Output of a DFT surrogate for possibly hypothetical materials (not first-principles results):

We ran ML-r²SCAN shifted to the HSE06 gap on CrV3O9 (P63/mmc, no. 194) and found that its refractive index at 589 nm (along c) is 2.21.

We ran ML-r²SCAN shifted to the HSE06 gap on HgNiF4 (I41/a, no. 88) and found that its refractive index at 589 nm (along c) is 1.72.

When AgNiPS4 (P42/mnm, no. 136) is calculated with ML-r²SCAN+rVV10 shifted to the HSE06 gap, the refractive index at 589 nm (along c) is 2.52.

When Pb3Sb2Se2S4 (R-3m, no. 166) is calculated with ML-r²SCAN+rVV10 shifted to the HSE06 gap, the refractive index at 589 nm (along c) is 5.11.

When Rb3HgCl5 (I4/mcm, no. 140) is calculated with ML-r²SCAN shifted to the HSE06 gap + SOC, the refractive index at 589 nm (along c) is 1.73.

We ran ML-r²SCAN shifted to the HSE06 gap on WCr2Si6 (C222, no. 21) and found that its refractive index at 589 nm (along c) is 5.64.

We ran ML-r²SCAN+rVV10 shifted to the HSE06 gap on BaTe2 (I4/mcm, no. 140) and found that its refractive index at 589 nm (along c) is 2.68.

When GeOBr2 (C2, no. 5) is calculated with ML-r²SCAN+rVV10 shifted to the HSE06 gap, the refractive index at 589 nm (along c) is 1.85.

We ran ML-r²SCAN shifted to the HSE06 gap on MgCr2HfS6 (R3) and found that its refractive index at 589 nm (along c) is 3.52.

When BaMn3O2 (Pnna, no. 52) is calculated with ML-r²SCAN shifted to the HSE06 gap, the refractive index at 589 nm (along c) is 2.90.

When C30H22N2 (P-1, no. 2) is calculated with ML-r²SCAN+rVV10 shifted to the HSE06 gap, the refractive index at 589 nm (along c) is 1.95.

When CsPF6 (P42/mcm) is calculated with ML-r²SCAN shifted to the HSE06 gap, the refractive index at 589 nm (along c) is 1.38.

When SrTa8O14 (Pbam, no. 55) is calculated with ML-r²SCAN shifted to the HSE06 gap, the refractive index at 589 nm (along c) is 3.37.

When Ga3AgSiS7 (P3, no. 143) is calculated with ML-r²SCAN shifted to the HSE06 gap, the refractive index at 589 nm (along c) is 2.47.

We ran ML-r²SCAN+rVV10 shifted to the HSE06 gap on RbHgCaBr5 (C2/c, no. 15) and found that its refractive index at 589 nm (along c) is 1.87.

We ran ML-r²SCAN+rVV10 shifted to the HSE06 gap on C14H11GdN2O11 (P-1, no. 2) and found that its refractive index at 589 nm (along c) is 1.81.